Si0.0625Ge0.9375/Si0.6875Ge0.3125 on GaAs(001) was studied in ML-HSE06+SOC (remark: this method failed a lab check), where its conduction band offset (Si₀.₆₈₇₅Ge₀.₃₁₂₅ relative to Si₀.₀₆₂₅Ge₀.₉₃₇₅) equals -0.47 eV.

the GaAs₁₋ₓSbₓ (x = 0.6875)/AlAs₁₋ₓSbₓ (x = 0.875) heterojunction on a (001) InAs substrate was studied in ML-HSE06+SOC (remark: this method failed a lab check), where its conduction band offset (AlAs₀.₁₂₅Sb₀.₈₇₅ relative to GaAs₀.₃₁₂₅Sb₀.₆₈₇₅) equals 0.71 eV.

InP/In0.25Al0.3125Ga0.4375As on InAs0.875P0.125(001) was studied in ML-HSE06+SOC (remark: this method failed a lab check), where its conduction band offset (In₀.₂₅Al₀.₃₁₂₅Ga₀.₄₃₇₅As relative to InP) equals 0.02 eV.

Within ML-HSE06+SOC, the AlₓGa₁₋ₓAs (x = 0.125)/InₓAl₁₋ₓAs (x = 0.8125) heterojunction on a (001) InP substrate (remark: this method failed a lab check) is found to have a conduction band offset (In₀.₈₁₂₅Al₀.₁₈₇₅As relative to Al₀.₁₂₅Ga₀.₈₇₅As) of -0.21 eV.

Within ML-HSE06+SOC, the Ge₁₋ₓSnₓ (x = 0.09375)/Hg₀.₆₂₅Cd₀.₃₁₂₅Mg₀.₀₆₂₅S heterojunction on a (001) Ge substrate (remark: this method failed a lab check) is found to have a conduction band offset (Hg₀.₆₂₅Cd₀.₃₁₂₅Mg₀.₀₆₂₅S relative to Ge₀.₉₀₆₂₅Sn₀.₀₉₃₇₅) of -0.81 eV.

the In₀.₀₆₂₅Al₀.₁₂₅Ga₀.₈₁₂₅N/AlₓGa₁₋ₓN (x = 0.75) heterojunction on a (0001) GaN substrate was studied in ML-HSE06+SOC (remark: this method failed a lab check), where its conduction band offset (Al₀.₇₅Ga₀.₂₅N relative to In₀.₀₆₂₅Al₀.₁₂₅Ga₀.₈₁₂₅N) equals 0.96 eV.

the InₓGa₁₋ₓAs (x = 0.5625)/In₀.₅₆₂₅Al₀.₄₃₇₅P₀.₆₂₅Sb₀.₃₇₅ heterojunction on a (001) InAs substrate was studied in ML-HSE06+SOC (remark: this method failed a lab check), where its conduction band offset (In₀.₅₆₂₅Al₀.₄₃₇₅P₀.₆₂₅Sb₀.₃₇₅ relative to In₀.₅₆₂₅Ga₀.₄₃₇₅As) equals 0.89 eV.

Within ML-HSE06+SOC, GaAs0.5625Sb0.4375/In0.6875Ga0.3125As0.5625P0.4375 on InP(001) (remark: this method failed a lab check) is found to have a conduction band offset (In₀.₆₈₇₅Ga₀.₃₁₂₅As₀.₅₆₂₅P₀.₄₃₇₅ relative to GaAs₀.₅₆₂₅Sb₀.₄₃₇₅) of -0.29 eV.

the InₓGa₁₋ₓAs (x = 0.375)/Al₀.₃₇₅Ga₀.₆₂₅As₀.₆₂₅Sb₀.₃₇₅ heterojunction on a (001) GaAs substrate was studied in ML-HSE06+SOC (remark: this method failed a lab check), where its conduction band offset (Al₀.₃₇₅Ga₀.₆₂₅As₀.₆₂₅Sb₀.₃₇₅ relative to In₀.₃₇₅Ga₀.₆₂₅As) equals 0.68 eV.

the Cd₀.₅Mg₀.₅S₀.₆₂₅Se₀.₃₇₅/In₀.₃₁₂₅Al₀.₆₈₇₅As₀.₅₆₂₅Sb₀.₄₃₇₅ heterojunction on a (001) InP₀.₈₁₂₅Sb₀.₁₈₇₅ substrate was studied in ML-HSE06+SOC (remark: this method failed a lab check), where its conduction band offset (In₀.₃₁₂₅Al₀.₆₈₇₅As₀.₅₆₂₅Sb₀.₄₃₇₅ relative to Cd₀.₅Mg₀.₅S₀.₆₂₅Se₀.₃₇₅) equals 0.49 eV.

the AlₓGa₁₋ₓSb (x = 0.5625)/InₓGa₁₋ₓSb (x = 0.25) heterojunction on a (001) Zn₀.₅Cd₀.₅Te substrate was studied in ML-HSE06+SOC (remark: this method failed a lab check), where its conduction band offset (In₀.₂₅Ga₀.₇₅Sb relative to Al₀.₅₆₂₅Ga₀.₄₃₇₅Sb) equals -0.55 eV.

Within ML-HSE06+SOC, the ZnₓMg₁₋ₓS (x = 0.1875)/AlₓGa₁₋ₓAs (x = 0.8125) heterojunction on a (001) ZnSe substrate (remark: this method failed a lab check) is found to have a conduction band offset (Al₀.₈₁₂₅Ga₀.₁₈₇₅As relative to Zn₀.₁₈₇₅Mg₀.₈₁₂₅S) of -0.05 eV.

Within ML-HSE06+SOC, the Al₀.₀₆₂₅Ga₀.₉₃₇₅As₀.₁₈₇₅Sb₀.₈₁₂₅/Al₀.₉₃₇₅Ga₀.₀₆₂₅As₀.₀₆₂₅Sb₀.₉₃₇₅ heterojunction on a (110) GaSb substrate (remark: this method failed a lab check) is found to have a conduction band offset (Al₀.₉₃₇₅Ga₀.₀₆₂₅As₀.₀₆₂₅Sb₀.₉₃₇₅ relative to Al₀.₀₆₂₅Ga₀.₉₃₇₅As₀.₁₈₇₅Sb₀.₈₁₂₅) of 0.69 eV.

Within ML-HSE06+SOC, the Si₁₋ₓGeₓ (x = 0.5)/Si₁₋ₓGeₓ (x = 0.40625) heterojunction on a (001) Si₀.₅Ge₀.₅ substrate (remark: this method failed a lab check) is found to have a conduction band offset (Si₀.₅₉₃₇₅Ge₀.₄₀₆₂₅ relative to Si₀.₅Ge₀.₅) of -0.09 eV.

Within ML-HSE06+SOC, Si0.125Ge0.875/Al on Si0.75Ge0.25(110) (remark: this method failed a lab check) is found to have a conduction band offset (Al relative to Si₀.₁₂₅Ge₀.₈₇₅) of -0.12 eV.

GaAs0.6875P0.3125/In0.5Al0.5As0.375P0.625 on GaAs(001) was studied in ML-HSE06+SOC (remark: this method failed a lab check), where its conduction band offset (In₀.₅Al₀.₅As₀.₃₇₅P₀.₆₂₅ relative to GaAs₀.₆₈₇₅P₀.₃₁₂₅) equals 0.05 eV.